# A fitted model's guesses for possibly hypothetical materials (not simulated directly)

Q: What does ML-r2SCAN+rVV10 give for Pmmn CuTe(001) on I41/a SrWO4(112)?
A: The minimum distance across the interface d<sub>min</sub> is 3.06 angstrom.

Task: estimate the ML-r2SCAN+U shifted to the HSE06 gap result for monoclinic YGa<sub>2</sub>Bi<sub>2</sub>SbO<sub>9</sub> (P2/c, #13).
Answer: Δn(589 nm) 0.073